Machine-learning estimates, not calculations

[ML-predicted r2SCAN meta-GGA] monoclinic ZrO2, Si_i diffusion, charge state +2: migration barrier = 2.65 eV
[ML-HSE06 hybrid DFT] 4H-SiC, Sn_i diffusion, charge state -2: migration barrier = 2.07 eV
[ML-predicted r2SCAN meta-GGA] zinc-blende ZnTe, W_i diffusion, charge state +3: migration barrier = 1.39 eV
[surrogate r2SCAN meta-GGA] θ-Al2O3, manganese–vacancy pair moving on the aluminum sublattice, charge state -3: migration barrier = 2.57 eV